Surrogate-model predictions

Crystal & Space group & System & Method & Remark & Result \\
\hline
monoclinic HfO2 & P21/c & strontium atom occupying a hafnium site beside selenium in place of one oxygen atom & ML-estimated HSE06 & shallow levels aren't counted & +4/+2 charge-state transition energy above the VBM 1.28 eV \\
4H-SiC & - & Al at a site normally held by C and N at an interstitial site side by side & surrogate HSE06 & shallow levels aren't counted & energy of the +1/0 transition above the valence band top 1.25 eV \\